Surrogate-model predictions for materials that may not exist (not calculations):

formula; theory; density [g/cm³]
Y–Si–O glass (20.6 at.% Y, 16.2 at.% Si and 63.2 at.% O); an ML model of a learned potential; 4.06
Si–Ta–La–O glass (18.7 at.% Si, 10 at.% Ta, 3.5 at.% La and 67.7 at.% O); an ML model of a learned potential; 4.23
GaAsSeS glass (atomic ratio Ga:As:Se:S = 6:42:36:16); an ML model of a learned potential; 4.07
amorphous Al55La45 oxide; an ML model of a learned potential; 4.65
amorphous Y55Si36Al5Ti4 oxynitride with 16% N; an ML model of a learned potential; 4.21
Al–Ta–Ti–Si–O glass (20.8 at.% Al, 8.8 at.% Ta, 4.2 at.% Ti, 1.4 at.% Si and 64.7 at.% O); an ML model of a learned potential; 4.47
amorphous La40Al33Si16Ta11 oxide; an ML model of a learned potential; 5.05
GaAsTeSe glass (atomic ratio Ga:As:Te:Se = 13:24:13:50); an ML model of a learned potential; 4.63
SiTeSe glass (atomic ratio Si:Te:Se = 32:22:46); an ML model of a learned potential; 3.42
amorphous Si64Rh33Al3 oxide; an ML model of a learned potential; 2.80
GeAsSeS glass (atomic ratio Ge:As:Se:S = 12:32:7:49); an ML model of a learned potential; 3.12
amorphous Al59As41 oxide; an ML model of a learned potential; 3.30
amorphous Se27Ge7S66; an ML model of a learned potential; 2.65
Ta–Al–Y–O–N glass (22.2 at.% Ta, 5.4 at.% Al, 4.1 at.% Y, 64.8 at.% O and 3.4 at.% N); an ML model of a learned potential; 6.09
Si–Al–O–N glass (28 at.% Si, 7.9 at.% Al, 56.4 at.% O and 7.7 at.% N); an ML model of a learned potential; 2.42
amorphous Si84Y16 oxynitride with 22% N; an ML model of a learned potential; 2.91
Si–Sr–Mg–Y–O glass (23.4 at.% Si, 9.5 at.% Sr, 3 at.% Mg, 1.9 at.% Y and 62.2 at.% O); an ML model of a learned potential; 3.09
AsSeS glass (atomic ratio As:Se:S = 37:9:54); an ML model of a learned potential; 3.10
amorphous Si93Y7 oxide; an ML model of a learned potential; 2.35
amorphous Ge23Ga21Te27Se29; an ML model of a learned potential; 4.95
Ge–O–N glass (36.3 at.% Ge, 45.9 at.% O and 17.8 at.% N); an ML model of a learned potential; 3.74
AsSbTe glass (atomic ratio As:Sb:Te = 11:30:59); an ML model of a learned potential; 5.95
Si–Y–Hf–O–N glass (18.1 at.% Si, 11.6 at.% Y, 6.5 at.% Hf, 58 at.% O and 5.7 at.% N); an ML model of a learned potential; 4.19
Al–Mg–Si–O glass (19.1 at.% Al, 17.8 at.% Mg, 5.5 at.% Si and 57.5 at.% O); an ML model of a learned potential; 2.80